| Compound | Symmetry | Theory | Plasma frequency ωp [eV] |
|---|---|---|---|
| S2 Sc6 Se3 Zn1 | Pm-3m | ML-r2SCAN | 3.4 |